ScGe on GaN(10-10) | ML-r2SCAN with HSE06 band edges (remark: this method failed a lab check) | electron barrier: 0.9 eV
c-BN(001)/TaSi₂ interface | ML-r2SCAN with HSE06 band edges (remark: this method failed a lab check) | electron barrier: 2.9 eV